Surrogate-model predictions for materials that may not exist (not calculations)

| Formula | Space group | Method | Result |
|---|---|---|---|
| SrTiSiO5 | C2/c | ML-DD-r2SCANH with spin-orbit coupling | minimum direct energy gap less the fundamental gap with the dielectric-dependent hybrid DD-r²SCANH 0.04 eV |
| CaNiP2O7 | P2_1/c | ML-r2SCAN+U shifted to the HSE06 gap | energy at which direct absorption first reaches 10 per micrometre 6.6 eV |